Approximate values: calculated results with some random noise added.

With approximate r2SCAN meta-GGA, the binding energy of the solute-vacancy pair (positive when bound) for Nb migration by the vacancy mechanism in W (Im-3m, bcc, on W's site, paired with a vacancy of W) is about 0.03 eV.
Question: For migration of the Pd_Ag–V_Ag pair in fcc elemental silver, what is the binding energy of the solute-vacancy pair (positive when bound) in approximate r2SCAN meta-GGA? Answer: 0.1 eV.
Checked the approximate r2SCAN meta-GGA binding energy of the solute-vacancy pair (positive when bound) for migration of the Ru_Pt–V_Pt pair in fcc platinum (remark: The final single points moved r2SCAN's barrier by -0.27 eV, so it depends on the k-points, or on which electronic state a run finds) and got 0.1 eV.
Within approximate r2SCAN meta-GGA, the binding energy of the solute-vacancy pair (positive when bound) for migration of the Co_Pt–V_Pt pair in fcc platinum (remark: In r2SCAN the guest polarises the host, so that the supercell has 24 Bohr magnetons at the lowest form, and 20 at the saddle; The program warned of saddle_point at the lowest form or on the highest hop, so an electronic state may not be the lowest) comes to 0.1 eV.
Question: For migration of the Ge_Ta–V_Ta pair in bcc tantalum metal, what is the binding energy of the solute-vacancy pair (positive when bound) in approximate r2SCAN meta-GGA? Answer: about 0.47 eV.
The entry for migration of the Sn_Ta–V_Ta pair in bcc tantalum metal records the approximate r2SCAN meta-GGA binding energy of the solute-vacancy pair (positive when bound) as about 0.4 eV.
At the approximate r2SCAN meta-GGA level, the binding energy of the solute-vacancy pair (positive when bound) for migration of the Ni_Ta–V_Ta pair in bcc tantalum metal is about 0.4 eV.
Note on migration of the Re_Ir–V_Ir pair in fcc iridium: binding energy of the solute-vacancy pair (positive when bound) with approximate r2SCAN meta-GGA is about 0.0 eV.
Within the approximate r2SCAN meta-GGA approximation, the binding energy of the solute-vacancy pair (positive when bound) for migration of the Ag_Ir–V_Ir pair in fcc iridium takes the value about 0.22 eV.
The binding energy of the solute-vacancy pair (positive when bound) for migration of the Mg_Ta–V_Ta pair in bcc tantalum metal, according to approximate r2SCAN meta-GGA, is 0.2 eV.
[approximate r2SCAN meta-GGA] The binding energy of the solute-vacancy pair (positive when bound) for Sn migration by the vacancy mechanism in Mo (Im-3m, bcc, on Mo's site, paired with a vacancy of Mo) is 0.76 eV.
For the binding energy of the solute-vacancy pair (positive when bound) for migration of the Pd_Ta–V_Ta pair in bcc tantalum metal, the approximate r2SCAN meta-GGA value is about 0.27 eV.
For migration of the Ti_Ta–V_Ta pair in bcc tantalum metal, the binding energy of the solute-vacancy pair (positive when bound) at the approximate r2SCAN meta-GGA level of theory is about 0.12 eV.
For Ti migration by the vacancy mechanism in Cu (Fm-3m, fcc, on Cu's site, paired with a vacancy of Cu), the binding energy of the solute-vacancy pair (positive when bound) at the approximate r2SCAN meta-GGA level of theory is 0.07 eV.
Within the approximate r2SCAN meta-GGA approximation, the binding energy of the solute-vacancy pair (positive when bound) for migration of the Al_W–V_W pair in bcc tungsten takes the value about 0.22 eV.
What does approximate r2SCAN meta-GGA give for the binding energy of the solute-vacancy pair (positive when bound) of migration of the Co_Ni–V_Ni pair in fcc nickel? 0.0 eV.
Estimated binding energy of the solute-vacancy pair (positive when bound) for migration of the Zn_Pt–V_Pt pair in fcc platinum (approximate r2SCAN meta-GGA): 0.00 eV.
